Estimated by a model fitted to DFT

Within ML-r2SCAN+rVV10, Cu (111) on top of Ta-ended Ta2N (10−11) (remark: this method has passed no lab check, and failed one on pairs that react) is found to have a work of separation of 3.89 J/m².